# Output of a DFT surrogate for materials that may not exist

With ML-r2SCAN+U, we obtain for Ca3Al2Si2Ge2O14 (P21) a hole mass of 9.0 m_e.
With ML-r2SCAN+U+rVV10, we obtain for MnSrI4 (C2/m, No. 12) a hole mass of 1.39 m_e.
With ML-r2SCAN+rVV10, we obtain for C6H8As2O2 (P-3m1) a hole mass of 1.96 m_e.
With ML-r2SCAN, we obtain for PdRb2F6 (P-3m1, No. 164) a hole mass of 10.6 m_e.
With ML-r2SCAN+rVV10, we obtain for Pb3Cd4Zn2K6S12 (C2/m, No. 12) a hole mass of 1.73 m_e.
With ML-r2SCAN, we obtain for Rb2MgS2 (Ibam) a hole mass of 2.68 m_e.
With ML-r2SCAN+U, we obtain for KMn2ZnAsF13 (P4/mmm) a hole mass of 5.6 m_e.
With ML-r2SCAN+rVV10, we obtain for UMgBr3Cl2 (I-42d, No. 122) a hole mass of 32.4 m_e.
Calculations on WBi17Y6O36 (P1, No. 1) with ML-r2SCAN yield a hole mass of 18.1 m_e.
With ML-HSE06, we obtain for copper peroxide (P21/c, No. 14) a hole mass of 1.64 m_e.
With ML-r2SCAN, we obtain for Np2CrSr3O9 (P-1, No. 2) a hole mass of 7.3 m_e.
Calculations on K2CaTe2O6 (P21, No. 4) with ML-r2SCAN yield a hole mass of 6.2 m_e.